Estimated by a model fitted to DFT

When a defect pair of Mg incorporated on the Al sublattice and S incorporated on the O sublattice in theta-aluminum oxide [C2/m] is calculated with ML-HSE06 hybrid DFT (remark: shallow levels aren't counted), the transition level ε(+1/0) measured from the VBM is 1.82 eV.

We ran ML-HSE06 hybrid DFT on a defect pair of O incorporated on the As sublattice and an As monovacancy in aluminum arsenide (remark: shallow levels aren't counted) and found that its transition level ε(-1/-2) measured from the VBM is 1.77 eV.

We ran estimated HSE06 hybrid DFT on a defect pair of Li incorporated on the Al sublattice and Sn incorporated on the Al sublattice in aluminum nitride (remark: shallow levels aren't counted) and found that its transition level ε(+1/0) measured from the VBM is 0.67 eV.

We ran ML-HSE06 hybrid DFT on a defect pair of As incorporated on the Si sublattice and Ba incorporated on the Si sublattice in 4H-silicon carbide [P63mc] (remark: shallow levels aren't counted) and found that its transition level ε(0/-1) measured from the VBM is 1.52 eV.

When Al on Hf's site next to interstitial K in HfO2 [Pca21] is calculated with ML-estimated HSE06 hybrid DFT (remark: shallow levels aren't counted), the transition level ε(0/-2) measured from the VBM is 5.92 eV.

We ran estimated HSE06 hybrid DFT on a defect pair of N incorporated on the O sublattice and Na incorporated on the Zn sublattice in IGZO [P2/m] (chemically ordered alloy) (remark: shallow levels aren't counted) and found that its transition level ε(+3/-1) measured from the VBM is 1.55 eV.

When a defect pair of Sb incorporated on the Zr sublattice and an O monovacancy in monoclinic zirconium dioxide [P21/c] is calculated with ML-predicted HSE06 hybrid DFT (remark: shallow levels aren't counted), the transition level ε(+1/0) measured from the VBM is 3.89 eV.

When Mg on Ge's site next to a vacancy of Ge in diamond-cubic Ge [Fd-3m] is calculated with estimated HSE06 hybrid DFT (remark: shallow levels aren't counted), the transition level ε(-1/-2) measured from the VBM is 0.26 eV.

When a defect pair of Ag at a substitutional site and a Fe interstitial defect in silicon is calculated with ML-estimated HSE06 hybrid DFT (remark: shallow levels aren't counted), the transition level ε(+1/0) measured from the VBM is 0.53 eV.

We ran estimated HSE06 hybrid DFT on a vacancy of O next to interstitial Li in rutile GeO2 [P42/mnm] (remark: shallow levels aren't counted) and found that its transition level ε(+3/+1) measured from the VBM is 2.01 eV.